The numbers that follow are not calculations or measurements: all are machine-learned estimates of what the specified method would give. Some random noise has been added.

Applied to a defect pair of a P-on-O substitution and interstitial C in beta-Ga2O3 (#12), ML-hybrid DFT (HSE06) gives the complex binding energy (neutral pair from neutral constituents, isolated defects minus complex) as 0.80 eV.
ML-hybrid DFT (HSE06) puts the binding energy (positive if they attract) (between neutral defects) for Sr on Sn's site next to interstitial Sc in alpha-SnO (P4/nmm) at 0.9 eV.
In the case of the Sb_O–Si_O center in monoclinic zirconium(IV) oxide, the E_bind (neutral pair from neutral constituents, positive if bound) from ML-hybrid DFT (HSE06) is about -0.1 eV.
For single-layer WSe2 containing substitutional S on the Se site and a single W adatom as nearest neighbours, we find the ML-hybrid DFT (HSE06) pair binding energy (energy of the isolated neutral defects minus that of the neutral pair) to be about 0.2 eV.
Result for the N_O–Bi_O pair in quartz (silica) (No. 154), ML-hybrid DFT (HSE06) level, E_b for neutral defects (> 0 is attractive): about 1.9 eV.
The predicted E$_{bind}$ (positive means attraction) for neutral defects for the Li-Ru pair (Li$_{\mathrm{i}}$–Ru$_{\mathrm{i}}$) in ZnTe (zinc telluride) (F$\bar{4}$3m), using ML-hybrid DFT (HSE06), is 1.09 eV.
Based on ML-hybrid DFT (HSE06), the binding energy of the complex (neutral pair from neutral constituents, > 0 is attractive) for a defect pair of nickel replacing zinc and bismuth replacing zinc in ZnTe is estimated at about 1.1 eV.
System: an As–Br defect pair (As_O–Br_O) in quartz-type GeO2; functional: ML-hybrid DFT (HSE06); binding energy (positive if they attract) (between neutral defects): 2.84 eV.
